Machine-learning estimates, not calculations

cubic Ca (100) on top of cubic GaP (100) | ML-predicted r2SCAN+rVV10 (remark: this method failed a lab check: work of separation) | work of separation 3.45 J/m²